crystal & space group & system & functional & remark & result \\
\hline
orthorhombic Al2 Ba3 Ge2 In1 Ir4 Mg3 & #38 & - & ML-r2SCAN, quasi-harmonic to first order & - & mean linear thermal expansion at 300 K by r2SCAN 11.3 10⁻⁶/K \\
tetragonal Ga1 Mn1 V2 & #139 & (110) surface plane & ML-r²SCAN & - & work function 4.37 eV \\
tetragonal neodymium oxide fluoride (NdOF) & #129 & - & ML-r2SCAN+D4 & 4f levels left out & estimated band gap 5.34 eV \\
ScBCO & P63mc & - & ML-DD-RSH-CAM & - & estimated band gap 2.04 eV \\
P-6m2 WC(11-20) on Imma MgB7(011) & - & - & ML-r2SCAN+rVV10 with HSE06 band edges & this method failed a lab check & electron barrier 0.94 eV \\
tantalum zinc tungsten oxide glass (Ta$_{0.5}$Zn$_{0.31}$W$_{0.19}$O$_{2.13}$) & - & - & ML-r2SCAN+rVV10 & a learned potential made the glass & formation energy -2.56 eV/atom \\
Be$_4$B on CdZnTe$_2$(001) & - & - & ML-r2SCAN with HSE06 band edges & this method failed a lab check & electron barrier 0.47 eV \\
amorphous SiO$_2$–HfO$_2$ dielectric stack incorporating a layer of Tl–La–O with cation fractions of 75% Tl and 25% La & - & - & ML-r²SCAN & a learned potential made the glass; this method failed a lab check; the HfO2 is largely crystalline & threshold shift -1.061 V \\
hexagonal As3 Ba5 Cu1 & #193 & substitutional gadolinium impurity at the copper site & ML-r2SCAN with HSE06 band edges & further charges may be stable; 4f levels left out & transition level above valence band (+1/0) 0.63 eV \\
cubic NdMg$_2$(111)/cubic BAs(111)B contact & - & - & ML-r2SCAN+rVV10 with HSE06 band edges & this method failed a lab check; 4f levels left out & electron barrier 1.13 eV \\
orthorhombic Au1 Bi1 O3 Sn2 Te2 & #59 & - & ML-r2SCAN+rVV10 & without LO-TO splitting & top optical phonon 531 cm⁻¹ \\
tetragonal Al1 B3 P4 & #121 & (100) surface plane & ML-r²SCAN & - & ionization potential 5.45 eV \\
amorphous As38Se31Ga31 & - & - & ML-r2SCAN with HSE06's shift & a learned potential made the glass; this method failed a lab check & estimated Tauc gap 1.26 eV \\
Ni2Au3Ge & Fd-3m & (100) surface & an ML model of the study of adsorption in HSE06 (starting from r2SCAN+rVV10's structures) & - & adsorption energy of O by HSE06 1.74 eV \\
Te-Si-Se-Sb-Ge glass (26 at.% Si, 12 at.% Se, 7 at.% Sb and 4 at.% Ge, balance Te) & - & - & an ML model of a learned potential & - & density 4.34 g/cm³ \\
monoclinic Al5 Fe3 O12 & #8 & temperature: 300 & ML-r²SCAN & - & mean lattice thermal conductivity with one isotope of each element at 300 K by the Boltzmann equation in r2SCAN 16.2 W/(m K) \\
amorphous SiO$_2$–HfO$_2$ dielectric stack incorporating a layer of Ag–Li–O with cation fractions of 75% Ag and 25% Li & - & - & ML-r²SCAN & a learned potential made the glass; this method failed a lab check; the HfO2 is largely crystalline & threshold shift -0.979 V \\
monoclinic C2 I1 K1 N2 & #12 & substitutional selenium impurity at the iodine site & ML-r2SCAN with HSE06 band edges & further charges may be stable & transition level above valence band (+1/0) 1.17 eV \\
orthorhombic N2 Ta1 Zn1 & #59 & (010) surface plane & ML-r²SCAN & - & work function 3.72 eV \\
orthorhombic Ge6 Mg5 Pr4 & #36 & (010) surface plane & ML-PBEsol & - & surface energy 1.03 J/m² \\
rhombohedral Ag1 Mg1 Sb2 Sc4 & #166 & - & ML-r²SCAN & - & plasma frequency 2.54 eV \\
tetragonal Ho1 S4 Ta1 & #142 & at 300 K & ML-r²SCAN & - & isotopically pure lattice thermal conductivity 1.86 W/(m K) \\
tetragonal N1 Sn2 & #141 & - & ML-r²SCAN & - & resistivity at 300 K 33.7 μΩ cm \\
orthorhombic B4 Cr1 Er1 & #55 & - & ML-r²SCAN & - & energy of formation -0.73 eV per atom \\